Learned estimates of DFT results for known or invented materials (not simulated directly).

ML-r²SCAN+U shifted to the HSE06 gap run on Sr2Ru3O8 (space group C2/m) finished: ideal solar cell efficiency for a 0.5 μm thick absorber with direct absorption only = 22.0 %
ML-r²SCAN shifted to the HSE06 gap run on Tc₃Ca₂₁P₂O₃₂ (space group Fm3̄m) finished: ideal solar cell efficiency for a 0.5 μm thick absorber with direct absorption only = 10.1 %
ML-r²SCAN+rVV10 shifted to the HSE06 gap run on C₃₂H₂₂CuN₈O₄Se₄ (space group P1) finished: ideal solar cell efficiency for a 0.5 μm thick absorber with direct absorption only = 16.8 %
ML-r²SCAN shifted to the HSE06 gap run on C₇H₁₅BrN₂O (space group P2₁) finished: ideal solar cell efficiency for a 0.5 μm thick absorber with direct absorption only = 0.0 %